Estimated by a model fitted to DFT

ZnO, substitutional Cu on the Zn sublattice diffusing with a Zn vacancy in charge state -3, wurtzite / ML-estimated r2SCAN / hopping barrier for long-range diffusion: 1.12 eV
GaSb (F-43m), Pt_int^0, zinc-blende / ML-r2SCAN / kinetic barrier to long-range diffusion: 0.54 eV
SiC, -1 state of substitutional Zr on the C sublattice diffusing with a C vacancy, 3C / ML-predicted HSE06 / hopping barrier for long-range diffusion: 5.06 eV
HfO2, Cd on Hf moving with a neighbouring V_Hf [-6], polar orthorhombic / ML-predicted r2SCAN / long-range migration barrier: 2.36 eV
Y2O3 (Ia-3), -1 state of P interstitial, bixbyite / ML-r2SCAN / energy barrier for diffusion (excluding formation): 1.4 eV
rutile GeO2, +2 state of C on interstitial sites / ML-predicted r2SCAN / migration energy: 1.68 eV
SiO2 (P3221), B interstitial carrying total charge 0, α-quartz / ML-estimated r2SCAN / kinetic barrier to long-range diffusion: 2.01 eV
ZrO2 (P42/nmc), interstitial Ti diffusion, tetragonal, charge +1 / ML-estimated HSE06 / migration barrier: 1.91 eV
LaAlO3 (R-3c), interstitial Zr [+2], rhombohedral / estimated r2SCAN / migration energy: 1.68 eV
bulk 2H-WSe2, P in interstitial configuration in the -1 charge state / ML-estimated r2SCAN / migration enthalpy: 1.21 eV
ZnTe, +2 state of interstitially diffusing Ge, zinc-blende / ML-predicted r2SCAN / hopping barrier for long-range diffusion: 0.89 eV
fluorite CaF2, interstitial Cr atom carrying total charge +1 / ML-estimated r2SCAN / migration barrier: 1.92 eV
YF3 (Pnma), Te migration by the vacancy mechanism, orthorhombic, on F's site, paired with a vacancy of F, charge 0 / surrogate r2SCAN / migration barrier: 2.37 eV
wurtzite BeO, Ta in interstitial configuration with charge 0 / ML-estimated r2SCAN / migration barrier: 1.75 eV
Ga2O3 (C2/m), migration of interstitial B, β-phase, charge +1 / ML-predicted r2SCAN / migration enthalpy: 1.22 eV
BAs, Lu_B–V_B pair in charge state +1, zinc-blende / ML-estimated r2SCAN / kinetic barrier to long-range diffusion: 4.15 eV
SrTiO3 (I4/mcm), +4 state of Mo interstitial, tetragonal / surrogate HSE06 / migration barrier: 2.59 eV
SnO (P4/nmm), Cr migration by the interstitial mechanism, tetragonal, charge 0 / ML-estimated r2SCAN / diffusion barrier: 0.8 eV
MoS2 (P63/mmc), interstitial I atoms, q = +3, bulk 2H / estimated r2SCAN / migration energy: 1.25 eV
Si, diffusing W interstitials with charge +2, diamond-cubic / estimated HSE06 / kinetic barrier to long-range diffusion: 1.72 eV
TiO2 (I41/amd), migration of interstitial H, anatase, charge -1 / ML-r2SCAN / kinetic barrier to long-range diffusion: 0.69 eV
ZnSe (F-43m), Cr migration by the interstitial mechanism, zinc-blende, charge +1 / ML-predicted r2SCAN / migration barrier: 0.56 eV
wurtzite AlN, vanadium diffusing interstitially, +3 charge state / ML-HSE06 / migration barrier: 2.06 eV
GaAs, P interstitial carrying total charge +3, zinc-blende / surrogate HSE06 / migration enthalpy: 1.41 eV